Machine-learning estimates, not calculations

α-quartz SiO2, Sn on the Si sublattice as a nearest neighbour of the O vacancy | ML-HSE06 | energy gain upon Sn_Si(0) + v_O(+2) → Sn_Si–v_O(+2): 1.24 eV